Approximate values from a learned model for known or invented materials (not first-principles results).

[ML-r²SCAN] amorphous 66.1Ta2O5-12.5P2O5-21.4SrO (mol%) (remark: a learned potential made the glass): low-frequency dielectric constant = 15.3
[an ML model of a learned potential] amorphous Ge0.64Al0.32Sc0.04O1.007N0.542: ρ = 3.72 g/cm³
[ML-r2SCAN+rVV10] NaSc3S4 in P6_3/mmc: bulk modulus B0 = 74 GPa
[ML-HSE] Ca2TiPb8Se12 in Immm, Nb replacing Ti (remark: further charges may be stable): (+/0) level relative to the valence band maximum = 0.56 eV
[ML-r2SCAN+rVV10] monolayer BiOI on Au(111): Wad (unrelaxed) = 0.43 J/m²
[ML-HSE] NaSnI3 in P4/mbm, (001)-oriented surface, from the bulk band edges: ionization energy = 5.27 eV
[ML-r²SCAN] BaPb3Br4F4 in P4mm: formation energy per atom = -2.26 eV atom⁻¹
[ML-r²SCAN] Sr2CaNpSnF12 in Cmc21, temperature: 300: κL (avg., isotopically pure, 300 K, r2SCAN-BTE) = 1.00 W m⁻¹ K⁻¹